# Values estimated by a neural network for real and hypothetical materials

[ML-r²SCAN+rVV10 shifted to the HSE06 gap] In2RuF6 (P-3m1): refractive-index anisotropy at 589 nm = 0.123
[ML-r²SCAN] ErIrH6 (#128): energy separation to the next valence band of the same spin = 0.025 eV